Surrogate-model predictions

Task: estimate the estimated HSE06 result for a nearest-neighbor pair of W substituting for Hf and Sr replacing a Hf atom in HfO2 (Pca21) (remark: shallow levels aren't counted).
Answer: transition level above valence band (-6/-8) 5.96 eV

Q: What does estimated HSE06 give for the Ba_Al-V_N pair in wurtzite AlN (P63mc) (remark: shallow levels aren't counted)?
A: The thermodynamic +3/+2 level above the valence band is 0 eV.

Q: What does surrogate HSE06 give for substitutional Ag on the Ga sublattice paired with Ba in place of one Ga atom in wurtzite GaN (P63mc) (remark: shallow levels aren't counted)?
A: The position of the 0/-1 level above the VBM is 1.1 eV.